Properties predicted by machine learning for real and hypothetical materials:

FeRu2B [#225] by ML-DFT-r2SCAN → 650 nm reflectance 60.1 %
CaCd2Ni3B2Au4 [Pm] by ML-DFT-r2SCAN → 650 nm reflectance 58.2 %
GaAuNiHf [#216] by ML-DFT-r2SCAN → 650 nm reflectance 49.8 %
Pt3Y7 [#186] by ML-DFT-r2SCAN → 650 nm reflectance 54.1 %
BiPt9Y2 [#123] by ML-DFT-r2SCAN → 650 nm reflectance 54.9 %
Rh3Ru2Ir3La7 [#1] by ML-DFT-r2SCAN → 650 nm reflectance 56.3 %
Rh4SbAs3 [#6] by ML-DFT-r2SCAN → 650 nm reflectance 50.8 %
SnPt5Au2 [#107] by ML-DFT-r2SCAN → 650 nm reflectance 66.2 %